Estimates, from a fitted model

# ML-estimated formation energy [eV/atom]; ML-estimated thermal conductivity [W/(m K)]; ML-estimated modulus of elasticity [GPa]; ML-estimated atomic volume Ω [Å³]
Na3WO3F3 is -2.63, 1.95, 66, 13.30
SnF3 is -2.49, 1.81, 41.6, 16.64
CrN2 (chromium dinitride) [P6/mmm] is -0.37, 57, 604, 7.92
Ba2PbS4 is -1.53, 0.77, 39.6, 28.9
Zr0.87Y0.13O1.926 [Fm-3m] is -3.77, 2.31, 223, 11.72
MnF4 (manganese tetrafluoride) is -2.33, 2.69, 42.2, 12.35
Na3GaF6 (sodium hexafluorogallate) is -3.06, 2.99, 63, 12.36
SbAs2P is -0.01, 2.98, 58, 23.1